{"formula": "Br3F4Pu3", "sg": "#220", "xc": "ML-r2SCAN+U", "formation energy [eV per atom]": -3.2}
{"formula": "Ba4Mg9O16Zn3", "sg": "#84", "xc": "ML-r²SCAN", "predicted band gap [eV]": 3.5}
{"formula": "crystalline Hf3NbN4 on a-HfO2, with 2 O/nm² at the interface", "xc": "ML-r²SCAN", "remark": "a learned potential made the glass", "unrelaxed work of separation [J/m²]": 4.5}
{"formula": "Sb", "sg": "C2/m", "case": "dilute Si solute", "xc": "ML-r2SCAN+rVV10", "heat of solution from its element [eV]": 0.6}